Rough figures, taken from calculations and perturbed at random.

Approximate r²SCAN+rVV10 predicts the unrelaxed work of separation for 1L PtSe₂ supported on Pd(111) to be about 1.6 J/m².
The short answer is that the approximate r²SCAN+rVV10 with HSE06 band edges hole barrier from the lower sheet into the upper for a vertical WSeTe/Mo₀.₅W₀.₅Se₂ heterostructure of monolayers (remark: this method failed a lab check: barrier for holes) is -0.8 eV.
With exchange and correlation described by approximate HSE06+SOC, the hole barrier from the first layer into the second for the junction between InAs and Hg₀.₃₁₂₅Zn₀.₆₈₇₅Se₀.₇₅Te₀.₂₅ on Cd₀.₀₆₂₅Mg₀.₉₃₇₅Se(110) is about 0.42 eV.
Within approximate hybrid DFT (HSE06), the binding energy (positive if they attract) (Fermi level at the valence band's top) for Al on Ga's site next to interstitial O in InGaZnO4 (P2/m, an ordered alloy) comes to 0.7 eV.
In the approximate hybrid DFT (HSE06) description of a lithium atom occupying a gallium lattice site paired with a lithium atom occupying a gallium lattice site in gallium nitride, the binding energy (positive if they attract) (Li_Ga(-2) + Li_Ga(-1) → Li_Ga–Li_Ga(-3)) is -0.3 eV.
We consider fluorine-vacancy-assisted migration of fluorine-site chlorine in fluorite-type calcium fluoride (q=+1), for which the approximate DFT (r2SCAN) top of the highest hop in which the guest moves is about 0.1 eV.
Next is Mg on Si's site next to Mg on Si's site in alpha-quartz SiO2 (P3221) (remark: Mg_Si–Mg_Si(-3) may not be converged; Mg_Si–Mg_Si(-4) may not be converged; Mg_Si–Mg_Si can rearrange into a lower defect), where approximate DFT (r2SCAN) puts the transition level above valence band (-3/-4) at about 4.59 eV.
We report the approximate PBE0 transition level above valence band (+1/-1) for Si on Hf's site next to interstitial Li in monoclinic HfO2 (P21/c) as 4.9 eV.
With approximate r²SCAN+rVV10 with HSE06 band edges, the conduction offset (film less substrate) for F-43m SiGe(110) on Ia-3 Dy2O3(110) (remark: 4f levels left out) is about -1.2 eV.
The predicted segregation energy from the bulk for B for Ge in the film (site 1, with 1 Ti and 4 Ge as neighbours) at a contact of amorphous Ti0.33(Si,Ge)0.67 on Si0.5Ge0.5, sample 2, using approximate HSE06+SOC, is about -0.3 eV.
With exchange and correlation described by approximate hybrid DFT (HSE06), the binding energy (positive if they attract) (v_O(+2) + v_Zn(-2) → v_O–v_Zn(0)) for the oxygen vacancy paired with the zinc vacancy in IGZO (P2/m, monoclinic, ordered alloy) is 1.75 eV.
The lowest energy found relative to the nearest pair (charge +2, 3.96 Å apart) for a germanium atom occupying a zirconium lattice site paired with the oxygen vacancy in monoclinic zirconia, according to approximate DFT (r2SCAN), is 0.8 eV.
The approximate hybrid DFT (HSE06) prediction for the binding energy (positive if they attract) (between neutral defects) of a gallium atom occupying a zirconium lattice site paired with a silicon atom occupying a zirconium lattice site in monoclinic zirconia (P2₁/c, monoclinic) is 0.71 eV.
The approximate hybrid DFT (HSE06) prediction for the binding energy (positive if they attract) (Fermi level at mid-gap) of a chlorine atom occupying an oxygen lattice site paired with the zirconium vacancy in monoclinic zirconia (remark: Cl_O–v_Zr can rearrange into a lower defect; v_Zr can rearrange into a lower defect) is 3.33 eV.
The predicted migration barrier (within the (1 0 0) plane) for Au migration by the interstitial mechanism in HfO2 (P21/c, monoclinic, charge -1) (remark: The r2SCAN search in 96 sites also met a path whose top is at only about 1.6 eV), using approximate hybrid DFT (HSE06), is 2.61 eV.
The approximate DFT (r2SCAN) functional places the segregation energy at the deepest site for the Sn impurity in HCP Co at T = 700 K at about -0.58 eV.
In the case of Al solute in Rh at 500 K, the free energy of segregation to grain boundaries from approximate DFT (r2SCAN) is about -0.45 eV.
At the approximate DFT (r2SCAN) level, the migration barrier (in all three dimensions) for diffusion of interstitial germanium in silicon (q=0) is 0.4 eV.
